Q: What does ML-r²SCAN+rVV10 with HSE06 band edges give for monolayer PtSe2 on Hf(0001) (remark: this method failed a lab check)?
A: The electron barrier is 1.34 eV.

Q: What does ML-r²SCAN+rVV10 with HSE06 band edges give for RhTe2/MoSe2 monolayer (remark: this method failed a lab check)?
A: The electron barrier is 0.99 eV.

Task: estimate the ML-r²SCAN+rVV10 with HSE06 band edges result for Co(0001)/PdS2 monolayer (remark: this method failed a lab check).
Answer: electron barrier 0.76 eV

Task: estimate the ML-r²SCAN+rVV10 with HSE06 band edges result for ZrC(100)/GaS monolayer (remark: this method failed a lab check).
Answer: electron barrier 0.35 eV

Task: estimate the ML-r²SCAN+rVV10 with HSE06 band edges result for HfSiS/BiOBr monolayer (remark: this method failed a lab check).
Answer: electron barrier -0.07 eV

Q: What does ML-r²SCAN+rVV10 with HSE06 band edges give for Os(0001)/Sb2Te3 monolayer (remark: this method failed a lab check)?
A: The electron barrier is -0.22 eV.

Task: estimate the ML-r²SCAN+rVV10 with HSE06 band edges result for VS2/GaSe monolayer (remark: this method failed a lab check).
Answer: electron barrier 2.08 eV

Q: What does ML-r²SCAN+rVV10 with HSE06 band edges give for Ti3C2Cl2/SnS monolayer (remark: this method failed a lab check)?
A: The electron barrier is 1.63 eV.

Task: estimate the ML-r²SCAN+rVV10 with HSE06 band edges result for Ag(110)/α-In2Se3 monolayer (octahedral In down) (remark: this method failed a lab check).
Answer: electron barrier -0.57 eV

Q: What does ML-r²SCAN+rVV10 with HSE06 band edges give for monolayer HfSe2 on TiC(100) (remark: this method failed a lab check)?
A: The electron barrier is 0.24 eV.

Q: What does ML-r²SCAN+rVV10 with HSE06 band edges give for NbSe2/PbI2 monolayer (remark: this method failed a lab check)?
A: The electron barrier is 1.51 eV.

Task: estimate the ML-r²SCAN+rVV10 with HSE06 band edges result for CoSi2(110)/phosphorene monolayer (remark: this method failed a lab check).
Answer: electron barrier 0.58 eV

Task: estimate the ML-r²SCAN+rVV10 with HSE06 band edges result for ZrSiTe/PbI2 monolayer (remark: this method failed a lab check).
Answer: electron barrier 0.71 eV

Q: What does ML-r²SCAN+rVV10 with HSE06 band edges give for monolayer BiOBr on VSe2 (remark: this method failed a lab check)?
A: The electron barrier is 0.34 eV.

Q: What does ML-r²SCAN+rVV10 with HSE06 band edges give for TaSe2/α-In2Se3 monolayer (tetrahedral In down) (remark: this method failed a lab check)?
A: The electron barrier is 1.29 eV.

Task: estimate the ML-r²SCAN+rVV10 with HSE06 band edges result for TaS2/PtS2 monolayer (remark: this method failed a lab check).
Answer: electron barrier 1.71 eV